{"formula": "SmCu2Sn2", "sg": "P4/nmm", "xc": "ML-DFT (r2SCAN)", "ħω_p [eV]": 4.63}